| crystal | functional | remark | result |
|---|---|---|---|
| P4_12_12 Ti5Si4 (001) deposited on Pbam PbZrO3 (001) | ML-r2SCAN+rVV10 | this method failed a lab check | interfacial work of separation 2.24 J m⁻² |
| a-Be0.6Zr0.4O1.4 in contact with GaN | ML-r2SCAN with hybrid band edges | a learned potential made the glass; this method failed a lab check | conduction-edge offset (Be0.6Zr0.4O1.4 minus GaN) 1.92 eV |